ML estimates for real and hypothetical materials.

With ML-DFT (r2SCAN), we obtain for cubic CoRh7(110) surface (#225) a work function of 4.64 eV.
With ML-DFT (r2SCAN), we obtain for orthorhombic BaGaTc2(001) surface (#51) a work function of 2.08 eV.
Calculations on rhombohedral Sc3S4Ge(01-15) surface (#166) with ML-DFT (r2SCAN) yield a work function of 4.04 eV.
Calculations on the (311) surface of Ni3W (Fm-3m) with ML-DFT (r2SCAN) yield a work function of 4.70 eV.